Estimated by a model fitted to DFT

bixbyite In2O3, Ag on In's site next to Mo on In's site by surrogate HSE06 (remark: shallow levels aren't counted) → transition level for +1/0 relative to the VBM 2.35 eV
3C-SiC (space group F-43m), Ni on C's site next to interstitial vanadium (V, which isn't a vacancy) by surrogate hybrid DFT (HSE06) → pair binding energy for Ni<sub>C</sub><sup>-1</sup> + vanadium<sub>i</sub><sup>+1</sup> ⇌ (Ni<sub>C</sub>–vanadium<sub>i</sub>)<sup>0</sup> (isolated defects minus complex) 2.53 eV
SiGe, ordered as zinc blende (the real alloy is random), substitutional Al on the Ge site in the first coordination shell of a single Na interstitial by ML-predicted HSE06 → binding energy associated with Al_Ge(-1) + Na_i(+1) → Al_Ge–Na_i(0) 0.45 eV
c-Si, copper atom at an interstitial site beside a C_i interstitial by estimated HSE06 (remark: shallow levels aren't counted) → transition level above valence band (0/-1) 0.8 eV
fluorite CeO2, V_Ce-Na_i pair by surrogate HSE06 → binding energy (positive if they attract) (v_Ce(0) + Na_i(+1) → v_Ce–Na_i(+1)) 1.36 eV
zinc-blende InP, vacancy-assisted Nb on In sites (with V_In) in charge state -2 by surrogate r2SCAN → activation energy for migration 1.8 eV
monoclinic ZrO2, In_Zr substitutional defect paired with substitutional Nb on the Zr site at nearest-neighbour distance by ML-HSE06 (remark: shallow levels aren't counted) → +1/0 level, VBM-referenced 0.41 eV
α-quartz GeO2, substitutional In on the Ge site with Ti on the Ge sublattice as its nearest neighbour by surrogate HSE06 → pair binding energy at total charge 0 0.34 eV
cubic Y2O3 (space group Ia-3), complex of substitutional carbon on the oxygen sublattice and hafnium in place of one yttrium atom by surrogate HSE06 → energy gain upon C_O(+2) + Hf_Y(+1) → C_O–Hf_Y(+3) 0.03 eV
GaN, diffusing Ni interstitials in the +3 charge state, wurtzite by ML-HSE06 → hopping barrier for long-range diffusion 1.45 eV
sapphire (Al2O3), nearest-neighbor pair of magnesium at an aluminum site and barium substituting for aluminum by surrogate HSE06 → binding energy for Ba_Al(-1) + Mg_Al(-1) → Ba_Al–Mg_Al(-2) -0.36 eV
Sc2O3, -1 state of the Sb_Sc–V_Sc complex, bixbyite by ML-estimated HSE06 → long-range migration barrier 2.9 eV
wurtzite BeO (space group P63mc), first-neighbour pair formed by Cl at an interstitial site and Ta on the Be sublattice by estimated HSE06 → binding energy (positive if they attract) (Ta_Be(-2) + Cl_i(-2) → Ta_Be–Cl_i(-4)) 1.27 eV
α-quartz SiO2, C at a site normally held by O as a nearest neighbour of interstitial Li by ML-estimated HSE06 → complex binding energy, C_O(0) + Li_i(+1) → C_O–Li_i(+1) -0.04 eV
zinc-blende AlAs (space group F-43m), complex of Be at an Al site and Li replacing an Al atom by surrogate HSE06 → binding energy of the complex formed via Be_Al(-1) + Li_Al(0) → Be_Al–Li_Al(-1) 0.06 eV
polar orthorhombic HfO2, V_Hf-Cu_i pair by surrogate HSE06 (remark: shallow levels aren't counted) → energy of the +1/0 transition above the valence band top 1.39 eV